Estimated by a model fitted to DFT

* c-Si, Ag at a site normally held by Si and a single Mn interstitial side by side: ML-HSE06 binding energy (positive if they attract) (between neutral defects) 2.03 eV
* zinc-blende GaAs, Ga_As-Na_Ga complex: ML-estimated HSE06 neutral-state association energy 1.44 eV
* fluorite CaF2, Cu-on-Ca substitution immediately neighbouring Sc occupying one Ca site: estimated HSE06 (remark: shallow levels aren't counted) energy of the -1/-2 transition above the valence band top 8.3 eV
* rutile TiO2, substitutional Ta on the Ti site and Te on the O sublattice side by side: ML-estimated HSE06 binding energy (positive if they attract) (Ta_Ti(+1) + Te_O(0) → Ta_Ti–Te_O(+1)) -0.02 eV
* m-ZrO2, interstitial C next to interstitial N: surrogate HSE06 (remark: shallow levels aren't counted) transition level above valence band (-1/-2) 4.13 eV
* 3C-SiC, extra Cr atom between lattice sites immediately neighbouring a single Te atom replacing C: ML-HSE06 binding energy (positive if they attract) (Te_C(+2) + Cr_i(+2) → Te_C–Cr_i(+4)) -1.47 eV
* monoclinic HfO2 (P21/c), nearest-neighbour pair of one Cu atom in an interstitial position and a vacancy on the Hf sublattice: ML-estimated HSE06 defect-pair binding energy for v_Hf(-4) + Cu_i(+2) → v_Hf–Cu_i(-2) 4.4 eV
* α-quartz SiO2, interstitial N next to interstitial N: ML-predicted HSE06 (remark: shallow levels aren't counted) +1/0 thermodynamic level (from VBM) 2.45 eV
* β-Si3N4 (P63/m), Ta substituting for Si and a single Te atom replacing N side by side: surrogate HSE06 (remark: shallow levels aren't counted) position of the +2/+1 level above the VBM 2.77 eV
* wurtzite AlN (P63mc), As_Al-Mn_Al complex: ML-predicted HSE06 binding energy (positive if they attract) (between neutral defects) 1.72 eV
* wurtzite GaN (P63mc), 1NN complex of interstitial Ga with a vacancy on the N sublattice: ML-HSE06 (remark: shallow levels aren't counted) (+4/+3) level measured from the valence band maximum 0.87 eV
* HfZrO4 (Pc), 1NN complex of one Cu atom in place of a host Zr atom with an interstitial Li atom, an ordered alloy: estimated HSE06 charge-conserving binding energy for Cu_Zr(-2) + Li_i(+1) → Cu_Zr–Li_i(-1) 1.16 eV
* ZnO, +1 state of diffusing Fe interstitials, wurtzite: estimated r2SCAN migration barrier 0.45 eV
* orthorhombic Si₂N₂O (No. 36), vanadium hopping between interstitial positions, charge state 0: ML-DFT-r2SCAN migration barrier 0.65 eV
* zinc-blende InP (F-43m), Al_In substitutional defect as a nearest neighbour of Be occupying one In site: estimated HSE06 binding energy (positive if they attract) (Al_In(0) + Be_In(-1) → Al_In–Be_In(-1)) -0.06 eV
* LaAlO3 (R-3c), Pt(i) with charge 0, rhombohedral: surrogate r2SCAN migration barrier 1.44 eV